Estimates, from a fitted model

Columns: ML-estimated Young's modulus [GPa]; ML-estimated volume per atom [Å³]; ML-estimated thermal conductivity [W m⁻¹ K⁻¹]; ML-estimated ΔH_f [eV/atom]
Mn1.28Nb1.72: 213 15.22 19 -0.10
Ti2F: 170 13.64 11 -1.62
HfNbMoTiZrC5: 439 11.56 15 -0.79
Ti0.6W0.4C: 521 10.22 32 -0.69
Ti0.92V0.08C: 461 10.41 31 -0.94
YFe1.3Mn0.7Si2 (I4/mmm, tetragonal): 179 15.51 10 -0.63
Si0.94B0.06 (Fd-3m): 148 19.15 23 0.01
Zn13Rh126: 333 13.76 80 -0.05